Predictions of a model fitted to DFT for possibly hypothetical materials:

rhombohedral ZnTeAs2 (R3m), for T = 300 K | ML-r2SCAN+rVV10 | κph: 5 W/m·K
Ba2AsTiO6 (I4/mmm) | ML-HSE | predicted min. direct gap: 1.9 eV
MgRh4P3 (P4/mmm) | ML-r²SCAN | abs. cross section per particle volume (small sphere in water, 700–1350 nm): 5.2 μm²/μm³
rhombohedral Sn2Ag3Cu3Ga4Sc12 (R3m) | ML-r²SCAN | elastic constant C11: 150 GPa
TaMn4Zn (F-43m) | ML-r²SCAN | mean sound velocity vm: 3.3 km s⁻¹
Hf3NiCoCuAg3 (P-6) | ML-r²SCAN | maximum plasma energy ħω_p: 3.9 eV
trigonal LaSiBO5 (P3121), (01-12) face | ML-r²SCAN | predicted electronic band gap of the surface: 4.7 eV
CoSi2 (110)/Ba3SiO5 (112) | ML-r2SCAN+rVV10 | smallest cross-interface atomic separation: 1.8 Å